A fitted model's guesses for possibly hypothetical materials (not calculations)

Calculations on Ir in Ti at 450 K with ML-r2SCAN yield a ΔG_seg at grain boundaries of -0.54 eV.